According to ML-r2SCAN shifted to the HSE06 gap + spin-orbit coupling, KSbSe$_{2}$ (No. 166) has a direct absorption at 589 nm of 20.2 per μm. According to ML-r2SCAN meta-GGA, Sc$_{5}$Hf$_{3}$C$_{8}$ (No. 166) has an interband ε2 (2 eV) of 10.9. At the ML-r2SCAN meta-GGA level, Sr$_{3}$Ni$_{8}$Al (No. 160) shows an interband ε2 (5 eV) of 6.37. According to ML-r2SCAN meta-GGA, MnBe8 (I4/mmm) has a cohesive energy of 3.67 eV/atom. At the ML-r2SCAN meta-GGA level, Ba$_{3}$Ga$_{13}$Ni$_{3}$Rh$_{4}$ (No. 8) shows a spin polarisation of current of 12 %. At the ML-r2SCAN meta-GGA level, La4CoAu2 (R-3m) shows a lowest plasmon of 10.8 eV. At the ML-r2SCAN+U level, KAg2FeV2O8 (P-3) shows a mean phonon frequency of 330 cm-1. At the ML-r2SCAN+rVV10 and r2SCAN level, ordered Hg$_{0.5}$Mg$_{0.5}$Te$_{0.5}$Se$_{0.5}$ (No. 9) shows a largest longitudinal e of 0.26 C/m².